{"formula": "Ti (0001)/TiO2-terminated SrTiO3 (001)", "xc": "ML-r²SCAN+rVV10", "remark": "this method failed a lab check", "interfacial work of separation [J m-2]": 3.2}
{"formula": "Li (110)/O-terminated PtCoO2 (0001)", "xc": "ML-r²SCAN+rVV10", "remark": "this method failed a lab check", "interfacial work of separation [J m-2]": 4.1}
{"formula": "Ag (001)/S-terminated Ti2SC (0001)", "xc": "ML-r²SCAN+rVV10", "remark": "this method failed a lab check", "interfacial work of separation [J m-2]": 1.6}
{"formula": "Cd(0001) on Al-ended V2AlC(0001) (211 MAX structure)", "xc": "ML-r²SCAN+rVV10", "remark": "this method failed a lab check", "interfacial work of separation [J m-2]": 1.5}
{"formula": "Fe (110)/SrHfO3 (001)", "xc": "ML-r²SCAN+rVV10", "remark": "this method failed a lab check", "interfacial work of separation [J m-2]": 1.8}
{"formula": "Pd (001)/VSi2 (11−21)", "xc": "ML-r²SCAN+rVV10", "remark": "this method failed a lab check", "interfacial work of separation [J m-2]": 4.4}
{"formula": "Ni (111)/Pd-terminated PdCoO2 (0001)", "xc": "ML-r²SCAN+rVV10", "remark": "this method failed a lab check", "interfacial work of separation [J m-2]": 4.7}
{"formula": "Ir (111)/MoB (110)", "xc": "ML-r²SCAN+rVV10", "remark": "this method failed a lab check", "interfacial work of separation [J m-2]": 4.6}
{"formula": "CoAl(110) on CaCO3(10−14) (calcite structure)", "xc": "ML-r²SCAN+rVV10", "remark": "this method failed a lab check", "interfacial work of separation [J m-2]": 0.6}
{"formula": "Tl (0001)/CaCO3 (10−14)", "xc": "ML-r²SCAN+rVV10", "remark": "this method failed a lab check", "interfacial work of separation [J m-2]": 0.4}
{"formula": "Cr (110)/Mo5Si3 (101)", "xc": "ML-r²SCAN+rVV10", "remark": "this method failed a lab check", "interfacial work of separation [J m-2]": 4.3}
{"formula": "K (110)/baddeleyite-structured ZrO2 (111)", "xc": "ML-r²SCAN+rVV10", "remark": "this method failed a lab check", "interfacial work of separation [J m-2]": 0.4}